# Approximate values from a learned model for real and hypothetical materials (not first-principles results)

[ML-r2SCAN meta-GGA] EuFe2N2 (I4/mmm): shear modulus of elasticity = 67 GPa
[ML-r2SCAN+U and HSE06] TeAs2O7 (P21): εs = 11.0
[ML-r2SCAN meta-GGA] CaY2CrFe2C6 (Amm2): formation energy from the elements = -0.23 eV atom⁻¹
[ML-r2SCAN+rVV10] InGe3 (Amm2): bulk modulus K = 61 GPa
[ML-r2SCAN+rVV10] Lu2Sn2O7 (110) covered by TaC (100) (remark: this method failed a lab check): work of separation W_sep = 1.32 J/m^2
[ML-HSE06 hybrid DFT] Cs3PdCl5 (P4/mbm): predicted bandgap = 3.44 eV
[ML-r2SCAN meta-GGA] SrSc3Al8 (R3m): predicted bandgap = 0.00 eV
[ML-r2SCAN+U] Li12MnO7 (R-3m): bulk modulus K = 93 GPa
[ML-HSE06 with spin–orbit coupling] In0.1875Al0.0625Ga0.75Sb/Hg0.3125Zn0.125Cd0.375Mg0.1875Se on GaSb(001) (remark: this method failed a lab check): conduction band discontinuity ΔEc (positive if higher in Hg0.3125Zn0.125Cd0.375Mg0.1875Se) = -0.68 eV
[ML-r2SCAN meta-GGA] SrHoAs2Rh10 (P2/m): shear modulus of elasticity = 72 GPa
[ML-r2SCAN+U] MgNiCrO4 (P4122), T = 300 K: isotopically pure lattice thermal conductivity = 20.5 W/(m·K)
[ML-r2SCAN+rVV10] stack of two NbTe4I monolayers (remark: this method failed a lab check): ideal work of separation = 0.284 J/m^2
[ML-r2SCAN+rVV10 with HSE06 band edges] Bi2S3 (100)/GeS (100) interface: valence band discontinuity ΔEv (positive if higher in Bi2S3) = -1.06 eV
[ML-r2SCAN with HSE06 band edges] BaSi on GaN(0001) (remark: this method failed a lab check): Ec − EF at the interface = 0.35 eV
[ML-HSE06 hybrid DFT] Nd2CuTiO6 (P-1) (remark: 4f levels left out): predicted bandgap = 3.33 eV
[ML-r2SCAN meta-GGA] AlMoWN5 (I-4m2): bulk modulus K = 176 GPa